Estimates for ideal, clean interfaces

| Crystal | Theory | Work of separation [J/m²] |
|---|---|---|
| Pm3̄m MgPd(111) on R3̄m PtTe(0001) | estimated r²SCAN+rVV10 | 1.6 |
| Aea2 Si₂CN₄(100) on I4/mmm Ca₄Bi₂O(001) | estimated r²SCAN+rVV10 | 0.9 |